RhZn deposited on a-SiO2 by ML-DFT-r2SCAN (remark: a learned potential made the glass) → unrelaxed W_sep 0.37 J m⁻²
Fe3Ca on amorphous HfO2 with 2 O/nm² between them by ML-DFT-r2SCAN (remark: a learned potential made the glass) → unrelaxed W_sep 2.89 J m⁻²